Approximate values: calculated results with some random noise added.

System: Pm-3m YbHg(100) on Ibam SiSe2(010) (remark: this method failed a lab check: a barrier's change between two metals on one substrate); functional: approximate r2SCAN+rVV10 with HSE06 band edges; Schottky barrier height for holes: 2.05 eV.
Estimated Schottky barrier height for holes for ScB12 on top of H-terminated diamond (111) (remark: this method failed its lab check) (approximate r2SCAN with HSE06 band edges): about 1.06 eV.
The Schottky barrier height for holes obtained with approximate r2SCAN with HSE06 band edges for LaPt5 on ZnTe(110) (remark: this method failed its lab check) is 1.1 eV.
The Schottky barrier height for holes for Tm on top of AlN (0001) (remark: this method failed its lab check; 4f levels left out), according to approximate r2SCAN with HSE06 band edges, is about 3.95 eV.
The approximate r2SCAN+rVV10 with HSE06 band edges value of the Schottky barrier height for holes for a tetragonal Zr5Te4 (110)/perovskite GdGaO3 (001) Schottky contact (remark: this method failed a lab check: a barrier's change between two metals on one substrate; 4f levels left out) is about 4.2 eV.
